Estimated by a model fitted to DFT

Formula	Space group	System	Theory	Remark	Result
monoclinic HfO2	P21/c	K on Hf's site next to Lu on Hf's site	surrogate HSE06	-	complex binding energy (positive if bound) for (K_Hf-Lu_Hf)^{4-} from K_Hf^{3-} + Lu_Hf^{-} -0.52 eV
zinc-blende SiGe	-	Au-on-Si substitution adjacent to a P-on-Ge substitution (Au_Si–P_Ge), an ordered alloy	surrogate HSE06	-	complex binding energy (positive if bound) for (Au_Si-P_Ge)^{-} from Au_Si^{2-} + P_Ge^{+} 1.14 eV
alpha-quartz SiO2	P3221	Al on Si's site next to Nb on Si's site	ML-estimated HSE06	shallow levels aren't counted	ε(+/0) − E_v 0.5 eV
θ-Al2O3	C2/m	C on O's site next to Sn on Al's site	estimated HSE06	-	complex binding energy (positive if bound) for (C_O-Sn_Al)^{-} from C_O^{2-} + Sn_Al^{+} 2.72 eV
zinc-blende SiC	-	P-on-Si substitution adjacent to a Si-site vacancy (P_Si–V_Si)	ML-predicted HSE06	-	complex binding energy (positive if bound) for (P_Si-V_Si)^{+} from P_Si^{+} + V_Si^{0} 0.04 eV
wurtzite AlN	P63mc	As-on-Al substitution adjacent to a N-site vacancy (As_Al–V_N)	estimated HSE06	shallow levels aren't counted	E_c − ε(−/2−) 0.85 eV
cubic BAs	F-43m	Ba on B's site next to Sr on B's site	ML-HSE06	shallow levels aren't counted	ε(−/2−) − E_v 1.53 eV
zinc-blende GaAs	-	As on the Ga site adjacent to a Zr-on-Ga substitution (As_Ga–Zr_Ga)	estimated HSE06	-	complex binding energy (positive if bound) for (As_Ga-Zr_Ga)^{3+} from As_Ga^{2+} + Zr_Ga^{+} -0.53 eV
wurtzite GaN	P63mc	Sb on Ga's site next to interstitial vanadium (V, which isn't a vacancy)	ML-HSE06	-	complex binding energy (positive if bound) for (Sb_Ga-vanadium_i)^{4+} from Sb_Ga^{2+} + vanadium_i^{2+} -1.64 eV
beta-Ga2O3	C2/m	Ca on Ga's site next to La on Ga's site	ML-predicted HSE06	shallow levels aren't counted	ε(0/−) − E_v 1.03 eV
tungstenite (WS2)	P63/mmc	Ge-on-W substitution adjacent to a W-site vacancy (Ge_W–V_W)	ML-HSE06	-	complex binding energy (positive if bound) for neutral pair from neutral constituents 0.63 eV
2H-WSe2	P63/mmc	Hf-on-W substitution adjacent to an O interstitial defect (Hf_W–O_i)	estimated HSE06	-	complex binding energy (positive if bound) for neutral pair from neutral constituents 0.63 eV
wurtzite ZnO	P63mc	As-on-O substitution adjacent to a Li interstitial defect (As_O–Li_i)	ML-estimated HSE06	-	complex binding energy (positive if bound) for (As_O-Li_i)^{0} from As_O^{-} + Li_i^{+} 0.81 eV
c-Si	-	substitutional Al atom adjacent to a Mn interstitial defect (Al_Si–Mn_i)	estimated HSE06	shallow levels aren't counted	ε(+/0) − E_v 0.88 eV
baddeleyite (ZrO2)	-	Se-on-O substitution adjacent to an Y-on-Zr substitution (Se_O–Y_Zr)	estimated HSE06	-	complex binding energy (positive if bound) for (Se_O-Y_Zr)^{+} from Se_O^{2+} + Y_Zr^{-} 0.64 eV
ceria (CeO2)	Fm-3m	Al-on-Ce substitution adjacent to a Cr interstitial defect (Al_Ce–Cr_i)	surrogate HSE06	shallow levels aren't counted	ε(4+/3+) − E_v 0.34 eV
diamond (C)	-	substitutional P atom adjacent to a F interstitial defect (P_C–F_i)	ML-predicted HSE06	-	complex binding energy (positive if bound) for neutral pair from neutral constituents 5.78 eV
CaF2	Fm-3m	Ni migration by the vacancy mechanism, fluorite-type, on Ca's site, paired with a vacancy of Ca, charge -2	ML-predicted r2SCAN	-	migration barrier 1.85 eV
bixbyite Y2O3	Ia-3	Se_i diffusion, -2 charge state	estimated r2SCAN	-	migration barrier 1.59 eV
InGaZnO4	P2/m	Ca on In's site next to Li on Zn's site, an ordered alloy	estimated HSE06	shallow levels aren't counted	ε(0/−) − E_v 0.6 eV
HfZrO4	Pc	Na-on-Hf substitution adjacent to an Y-on-Zr substitution (Na_Hf–Y_Zr), an ordered alloy	estimated HSE06	shallow levels aren't counted	E_c − ε(2+/+) 5.16 eV
anatase TiO2	I41/amd	vacancy-assisted diffusion of substitutional Ca on Ti sites, -6 charge state	ML-estimated HSE06	-	migration barrier 2.18 eV
tetragonal SrTiO3	I4/mcm	C on Sr's site next to In on Ti's site	ML-predicted HSE06	shallow levels aren't counted	E_c − ε(−/3−) 0.18 eV
hexagonal GeO2	-	Hf-on-Ge substitution adjacent to a C interstitial defect (Hf_Ge–C_i)	surrogate HSE06	shallow levels aren't counted	ε(0/2−) − E_v 4.86 eV